Surrogate-model predictions

P41212 Ti5Si4(100) on F-43m BAs(111)A by ML-predicted r²SCAN+rVV10 (remark: this method failed a lab check: work of separation) => interfacial work of separation 2.56 J m-2
full-Heusler Co₂FeAl(111)/cubic MgAg(100) interface by ML-predicted r²SCAN+rVV10 => interfacial work of separation 2.96 J m-2
L12-ordered CuAu₃(100)/tetragonal Hf₃Ge₂(100) interface by ML-predicted r²SCAN+rVV10 => interfacial work of separation 3.65 J m-2
Fm-3m Rh2P(110) on Pnma Pd3B(010) by ML-predicted r²SCAN+rVV10 => interfacial work of separation 2.62 J m-2
orthorhombic NiSi(111)/hexagonal TiB₂(0001) interface by ML-predicted r²SCAN+rVV10 => interfacial work of separation 5.05 J m-2
hexagonal CaP(101̄0)/cubic KBr(100) interface by ML-predicted r²SCAN+rVV10 => interfacial work of separation 0.63 J m-2
face-centered cubic Rh(110)/tetragonal Zr₅Te₄(100) interface by ML-predicted r²SCAN+rVV10 => interfacial work of separation 3.48 J m-2
CsCl-type TiRe(100)/tetragonal NaMgAs(001) interface by ML-predicted r²SCAN+rVV10 (remark: this method failed a lab check: work of separation) => interfacial work of separation 1.14 J m-2
cubic ZrRh₃(110)/hexagonal CuScO₂(101̄0) interface by ML-predicted r²SCAN+rVV10 (remark: this method failed a lab check: work of separation) => interfacial work of separation 1.59 J m-2
Pm-3m CsPbBr3(100) on R-3m CuCrO2(1-102) by ML-predicted r²SCAN+rVV10 => interfacial work of separation 0.68 J m-2
Pnma CuSbS2(001) on Fddd SrN6(001) by ML-predicted r²SCAN+rVV10 => interfacial work of separation 0.32 J m-2
Im-3m W(110) on C2/m TaAs2(10-1) by ML-predicted r²SCAN+rVV10 => interfacial work of separation 3 J m-2
face-centered cubic Pt(110)/hexagonal ZrB₂(0001) interface by ML-predicted r²SCAN+rVV10 => interfacial work of separation 6.26 J m-2
tetragonal YSi₂(001)/rhombohedral KLaS₂(101̄1) interface by ML-predicted r²SCAN+rVV10 (remark: this method failed a lab check: work of separation) => interfacial work of separation 0.48 J m-2
Pm-3m ScPt3(111) on P63/mmc Ti3Al(0001) by ML-predicted r²SCAN+rVV10 => interfacial work of separation 5.11 J m-2
Fm-3m Rh(100) on P-3m1 BaMg2P2(0001) by ML-predicted r²SCAN+rVV10 (remark: this method failed a lab check: work of separation) => interfacial work of separation 2.81 J m-2